Surrogate-model predictions

{"formula": "Mo2N(001)/MgH2(100) stack", "xc": "estimated r²SCAN+rVV10", "remark": "this method failed a lab check: work of separation", "work of separation [J/m²]": 2.4}